Output of a DFT surrogate for materials that may not exist (not first-principles results):

Crystal, Space group, Case, Theory, Result
monoclinic As₁₁Li₃, "Cm, monoclinic", -, ML-HSE06, predicted band-gap energy 1.16 eV
ilmenite-type calcium stannate, -, "(0001)-oriented surface, from the bulk band edges", ML-HSE06, E_vac − E_VBM 5.18 eV